1. CoTaP2 (#62): ML-r2SCAN meta-GGA r.m.s. Fermi speed 3.49 ×10⁵ m/s